Rough figures, taken from calculations and perturbed at random

With approximate HSE06, we obtain for La on Hf's site next to Y on Hf's site in HfZrO4 (Pc) (an ordered alloy) (remark: the host may rearrange around La_Hf–Y_Hf(+1); the host may rearrange around La_Hf(+1)) a binding energy (positive if they attract) (La_Hf(+1) + Y_Hf(0) → La_Hf–Y_Hf(+1)) of 0.81 eV. Calculations on the N_S–H_i complex in 2H-MoS2 (P6_3/mmc, no. 194) with approximate HSE06 yield a binding energy (positive if they attract) (N_S(-1) + H_i(+1) → N_S–H_i(0)) of 2.88 eV. With approximate HSE06, we obtain for the Sc_Hf–Ta_Hf complex in o-HfO2 (Pca2_1, no. 29) a binding energy (positive if they attract) (between neutral defects) of 4.49 eV. Calculations on the F_C–Va_C complex in 4H-SiC with approximate HSE06 yield a binding energy (positive if they attract) (between neutral defects) of 1.95 eV. Calculations on the Al_Si–C_O complex in quartz (SiO2) (P3_221, no. 154) with approximate HSE06 (remark: Al_Si–C_O(-1) is lower with its parts further apart) yield a binding energy (positive if they attract) (Al_Si(-1) + C_O(0) → Al_Si–C_O(-1)) of -0.3 eV. Calculations on the Si_Al–O_i complex in corundum (Al2O3) with approximate HSE06 (remark: some electrons of Si_Al(-3) may be the host's own) yield a binding energy (positive if they attract) (Fermi level at the conduction band's bottom) of -0.37 eV. With approximate HSE06, we obtain for the Bi_Si–Bi_Si complex in Si a binding energy (positive if they attract) (Bi_Si(0) + Bi_Si(+1) → Bi_Si–Bi_Si(+1)) of -0.02 eV. Calculations on the In_Ga–Si_Ga complex in β-Ga2O3 with approximate HSE06 yield a binding energy (positive if they attract) (In_Ga(0) + Si_Ga(+1) → In_Ga–Si_Ga(+1)) of -0.15 eV. Calculations on N on P's site next to S on P's site in zinc-blende InP (F-43m) with approximate HSE06 yield a binding energy (positive if they attract) (Fermi level at the conduction band's bottom) of -0.13 eV. Calculations on F on O's site next to Li on Zn's site in InGaZnO4 (P2/m) (an ordered alloy) with approximate HSE06 yield a binding energy (positive if they attract) (F_O(+1) + Li_Zn(+1) → F_O–Li_Zn(+2)) of 0.35 eV. Calculations on the As_Ga–As_Ga complex in As1 Ga1 with approximate HSE06 (remark: the host may rearrange around As_Ga–As_Ga(0)) yield a binding energy (positive if they attract) (As_Ga(0) + As_Ga(0) → As_Ga–As_Ga(0)) of 0.55 eV.